Machine-learning estimates, not calculations

Pd₃Te₂(110)/TiRu(110)
functional: ML-predicted r²SCAN+rVV10
work of separation: 3.5 J/m²

anti-rutile-type Ti₂N(110) covered by Rh(111)
functional: ML-predicted r²SCAN+rVV10
remark: this method has passed no lab check, and failed one on pairs that react
work of separation: 4.6 J/m²

R-3m Ti8C5(01-12) on Im-3m Ir3Ge7(100)
functional: ML-predicted r²SCAN+rVV10
work of separation: 2.9 J/m²

I-42d CuGaS2(110) on R-3m RbTmO2(10-14)
functional: ML-predicted r²SCAN+rVV10
work of separation: 0.8 J/m²

Pm-3m ScAl3(110) on Pnma NdRhO3(001)
functional: ML-predicted r²SCAN+rVV10
remark: this method failed a lab check: work of separation
work of separation: 4.5 J/m²

Ni₂In₃(101̄0)/Si(111)
functional: ML-predicted r²SCAN+rVV10
remark: this method failed a lab check: work of separation
work of separation: 2.6 J/m²

Ba₃In₂O₆(001)/Ag₃PO₄(100)
functional: ML-predicted r²SCAN+rVV10
work of separation: 1.1 J/m²

Fm-3m Rh(111) on P-6m2 WC(10-11)
functional: ML-predicted r²SCAN+rVV10
work of separation: 5.1 J/m²

F-43m GaN(110) on R-3m TlSbTe2(0001)
functional: ML-predicted r²SCAN+rVV10
work of separation: 0.5 J/m²

TaC(100)/La₂BiO₂(101)
functional: ML-predicted r²SCAN+rVV10
work of separation: 1.2 J/m²

I41/amd WB(112) on Fm-3m GeTe(100)
functional: ML-predicted r²SCAN+rVV10
remark: this method failed a lab check: work of separation
work of separation: 1.7 J/m²

TiSi₂(010) [Cmcm]/BaSe₃(001)
functional: ML-predicted r²SCAN+rVV10
remark: this method failed a lab check: work of separation
work of separation: 2 J/m²